MgNbO$_4$ (space group C2/m, no. 12) | ML-DFT-r2SCAN | average linear thermal expansion coefficient at 300 K: 3.6 10⁻⁶/K
Cu$_3$B$_2$Te$_6$ (space group P-1, no. 2) | ML-r2SCAN+U+rVV10 | bulk modulus B$_0$: 29.4 GPa
BaTa2Si4O14 (space group Pc), (010) surface | ML-DFT-r2SCAN | specific surface energy: 1.41 J/m²
Cd$_6$InSb$_4$Cl$_3$ (space group R3, no. 146), temperature: 300 | ML-r2SCAN+rVV10 | directionally averaged lattice thermal conductivity κ$_l$ at 300 K for a monoisotopic composition (Peierls–Boltzmann equation, r2SCAN): 0.72 W/(m·K)
InGa$_3$S$_6$ (space group Pc, no. 7), temp. 300 K | ML-DFT-r2SCAN | lattice thermal conductivity without isotope scattering: 2.67 W/(m·K)
single-layer PbI$_2$ on a Mg(10-10) electrode | ML-r2SCAN+rVV10 | ideal work of separation (unrelaxed): 0.21 J/m²
CoMn on amorphous Al$_2$O$_3$ | ML-DFT-r2SCAN (remark: a learned potential made the glass) | work of separation W$_{sep}$ without relaxation: 1.79 J/m²
Mg6InGa5 (space group Immm), (001) surface | ML-DFT-r2SCAN | work function φ: 3.92 eV
Zr$_6$Zn$_4$CoPd$_4$ (space group Pmn2$_1$, no. 31) | ML-DFT-r2SCAN | ω$_p$: 2.24 eV
I-42m Cu2CdGeTe4(110) on P42/nmc HfO2(001) | ML-r2SCAN+rVV10 with HSE06 band edges | valence-band offset (Cu$_2$CdGeTe$_4$ minus HfO$_2$): 3.97 eV
Cs2MnSe2 (space group P42/m), (100) surface | ML-r2SCAN+rVV10 | ionisation energy: 2.63 eV
LiAlSe₂ (space group I4̄2d, no. 122), neutral Li monovacancy (V_Li), lithium chemical potential at its upper limit | ML-r2SCAN+rVV10 | defect formation enthalpy ΔH$_f$: 3.59 eV
Nb$_3$Al (space group Cmcm, no. 63), (0 1 0) slab | ML-DFT-r2SCAN | specific surface energy: 2.20 J/m²
Ba3Sb2P4 (space group Cc) | ML-DFT-r2SCAN | estimated E$_g$: 0.84 eV
Li$_3$(FO$_3$)$_2$(F$_3$) (space group Cmc2$_1$, no. 36) | ML-DFT-r2SCAN | static dielectric constant ε$_0$: 8.6
NaDyTe2 (space group R-3m), (01-18) surface | ML-r2SCAN+rVV10 (remark: 4f levels left out) | ionisation energy: 5.06 eV
LaMgGe2 (space group I41/amd) | ML-DFT-r2SCAN | bulk modulus B$_0$: 68 GPa
LiAuF$_4$ (space group I4$_1$/amd, no. 141), (1 0 1) slab, from the bulk band edges | ML-DFT-HSE06 | ionisation energy: 9.85 eV
SrBeSnO$_4$ (space group Pna2$_1$, no. 33) | ML-DFT-r2SCAN | estimated E$_g$: 3.38 eV
BaAg$_8$Zn$_4$ (space group I4/mmm, no. 139) | ML-DFT-r2SCAN | electron-phonon resistivity at 300 K: 16.0 μΩ-cm
Ba$_2$Bi$_2$O$_5$ (space group P2$_1$/c, no. 14), substitutional C impurity at the Bi site (CBi) | ML-DFT-HSE06 (remark: further charges may be stable) | (0/−1) level relative to the valence band maximum: 2.34 eV
largely disordered AlCa on amorphous HfO$_2$, with 7 O/nm² at the interface | ML-DFT-r2SCAN (remark: a learned potential made the glass; this method failed a lab check) | effective work function: 3.31 eV
Cd4SeS3 (space group R3m), N on S's site, in the growth that favours it most | ML-r2SCAN+rVV10 with HSE06 band edges (remark: further charges may be stable) | formation energy with the Fermi level at midgap: 2.89 eV
LaPt$_{10}$Bi (space group Pmmm, no. 47) | ML-DFT-r2SCAN | bulk modulus B$_0$: 197 GPa